Surrogate-model predictions

compound  system  functional  remark  result
zinc-blende ZnS  C_i defect as a nearest neighbour of a vacancy left by a missing Zn atom  surrogate HSE06  -  defect-pair binding energy for v_Zn(-2) + C_i(+1) → v_Zn–C_i(-1) 2.49 eV
diamond  complex of N in place of one C atom and Ti at a C site  ML-predicted HSE06  shallow levels aren't counted  transition level above valence band (0/-1) 4.08 eV